Estimated by a model fitted to DFT

A complex of a vacant Zr site and interstitial Fe in monoclinic ZrO2 was studied in surrogate HSE06 (remark: shallow levels aren't counted), where its thermodynamic charge transition level (-3/-4) from the valence band equals 5.08 eV.
Within ML-estimated HSE06, the Hf_Ga-Co_i complex in β-Ga2O3 (remark: shallow levels aren't counted) is found to have a ε(+3/+2) referenced to the valence band edge of 2.09 eV.
Within estimated HSE06, the nearest-neighbour configuration of substitutional Sr on the Al site and substitutional Sr on the Al site in corundum (Al2O3) (remark: shallow levels aren't counted) is found to have an energy of the 0/-1 transition above the valence band top of 1.49 eV.
The Sb_Si-Se_Si pair in diamond cubic Si in Fd-3m was studied in surrogate HSE06 (remark: shallow levels aren't counted), where its +2/+1 level, VBM-referenced equals 0.02 eV.
A Be interstitial next to a Li_i interstitial in wurtzite AlN was studied in estimated HSE06 (remark: shallow levels aren't counted), where its +3/+1 charge-state transition energy above the VBM equals 3.14 eV.
Ga on O's site next to Zn on In's site in cubic In2O3 was studied in ML-estimated HSE06 (remark: shallow levels aren't counted), where its thermodynamic +2/0 level above the valence band equals 2.46 eV.
The Ba_C-N_C pair in C in Fd-3m was studied in ML-estimated HSE06 (remark: shallow levels aren't counted), where its +1/0 level, VBM-referenced equals 1.6 eV.
Within surrogate HSE06, an extra Li atom between lattice sites directly beside substitutional Ta on the Hf site in monoclinic HfO2 (remark: shallow levels aren't counted) is found to have a transition level above valence band (+2/+1) of 4.24 eV.